Properties predicted by machine learning for materials that may not exist.

Crystal & Space group & Theory & Reflectance (550 nm) [%] \\
\hline
AuSn$_{3}$Hf$_{2}$Se$_{5}$ & P3m1 & ML-r2SCAN+rVV10 & 45.1 \\
Ga$_{4}$RuAg$_{3}$Ti$_{2}$ & P$\bar{4}$m2 & ML-DFT-r2SCAN & 52.9 \\
Al$_{3}$Pt$_{2}$AuZr$_{3}$ & P3m1 & ML-DFT-r2SCAN & 53.4 \\
VMoIrSn & F-43m & ML-DFT-r2SCAN & 61.2 \\
ZnCuPd$_{2}$ & P2 & ML-DFT-r2SCAN & 59.4 \\
Ca3Pd4 & R-3 & ML-DFT-r2SCAN & 49.1 \\
Pt$_{5}$FeLu$_{6}$ & Immm & ML-DFT-r2SCAN & 51.8 \\
GaPdMg$_{3}$ & Pmmn & ML-DFT-r2SCAN & 70.7 \\